Approximate values: calculated results with some random noise added.

The entry for interstitial He diffusion in rutile SnO2 (No. 136, q = 0) records the approximate r2SCAN meta-GGA energy barrier for migration along [0 0 1] as about 0.31 eV.
The (0 0 1) in-plane migration barrier obtained with approximate HSE06 hybrid DFT for interstitial As diffusion in 4H-SiC (No. 186, q = +3) is 2.29 eV.
Method: approximate r2SCAN meta-GGA; property: energy barrier for migration along [0 1 0]; structure: interstitial He diffusion in orthorhombic YF3 (No. 62, q = 0); value: 1.1 eV.
As for interstitial Zn diffusion in orthorhombic YF3 (No. 62, q = 0), the energy barrier for migration along [0 1 0] with approximate HSE06 hybrid DFT comes out at about 0.43 eV.
The energy barrier for migration along [0 1 0] for interstitial W diffusion in ordered crystalline InGaZnO4 (No. 10, q = +4) (remark: In r2SCAN a form with the displaced host atom further from the guest, or the host further rearranged, lies up to 0.8 eV below the lowest compact form), according to approximate r2SCAN meta-GGA, is 1.38 eV.
In approximate r2SCAN meta-GGA, the migration barrier for 3D percolation associated with interstitial Pd diffusion in zinc-blende BN (No. 216, q = 0) is 1.86 eV.
The short answer is that the approximate HSE06 hybrid DFT energy barrier for migration along [0 0 1] for interstitial K diffusion in ordered ferroelectric Hf0.5Zr0.5O2 (No. 7, q = +1) is 1.7 eV.
The value we adopt for the approximate r2SCAN meta-GGA migration barrier for 3D percolation of Ti migration by the interstitial mechanism in Si (Fd-3m, diamond-cubic, charge 0, unpaired electrons: 2) is about 2.18 eV.
